According to ML-r2SCAN, Zn3Os on a-ZrO2 (remark: a learned potential made the glass; this method failed a lab check) has an effective work function (EWF) of 3.84 eV.
According to ML-r2SCAN, Ta3Pd on a-ZrO2 (remark: a learned potential made the glass; this method failed a lab check) has an effective work function (EWF) of 3.99 eV.
At the ML-r2SCAN level, crystalline HfZrC2 on a-HfSiO4, with 2 O/nm² at the interface (remark: a learned potential made the glass; this method failed a lab check) shows an effective work function (EWF) of 4.65 eV.
At the ML-r2SCAN level, Ti3Ta on amorphous HfO2 (remark: a learned potential made the glass; this method failed a lab check) shows an effective work function (EWF) of 3.60 eV.
According to ML-r2SCAN, HfY on a-HfSiO4 (remark: a learned potential made the glass; this method failed a lab check) has an effective work function (EWF) of 3.71 eV.
At the ML-r2SCAN level, Ga3Ir on a-HfO2, with 2 O/nm² at the interface (remark: a learned potential made the glass; this method failed a lab check) shows an effective work function (EWF) of 4.16 eV.
According to ML-r2SCAN, largely disordered BeRu on a-Al2O3 (remark: a learned potential made the glass; this method failed a lab check) has an effective work function (EWF) of 4.42 eV.
At the ML-r2SCAN level, crystalline Ta3HfN4 on amorphous Al2O3 (remark: a learned potential made the glass; this method failed a lab check) shows an effective work function (EWF) of 4.72 eV.
According to ML-r2SCAN, Y on amorphous ZrO2 (remark: a learned potential made the glass; this method failed a lab check) has an effective work function (EWF) of 3.58 eV.
At the ML-r2SCAN level, Co3Ni on a-ZrO2 (remark: a learned potential made the glass; this method failed a lab check) shows an effective work function (EWF) of 4.37 eV.
At the ML-r2SCAN level, crystalline Mo3Ta on amorphous SiO2 (remark: a learned potential made the glass; this method failed a lab check) shows an effective work function (EWF) of 4.14 eV.
According to ML-r2SCAN, Rh3Fe on a-SiO2 (remark: a learned potential made the glass; this method failed a lab check) has an effective work function (EWF) of 4.61 eV.
At the ML-r2SCAN level, AlLa on a-ZrO2 (remark: a learned potential made the glass; this method failed a lab check) shows an effective work function (EWF) of 3.57 eV.
According to ML-r2SCAN, crystalline MoTaN2 on a-HfO2 (remark: a learned potential made the glass; this method failed a lab check) has an effective work function (EWF) of 4.55 eV.
According to ML-r2SCAN, Pt3Ir on a-HfO2 (remark: a learned potential made the glass; this method failed a lab check) has an effective work function (EWF) of 5.05 eV.
According to ML-r2SCAN, crystalline RuSi on a-Al2O3 (remark: a learned potential made the glass; this method failed a lab check) has an effective work function (EWF) of 4.48 eV.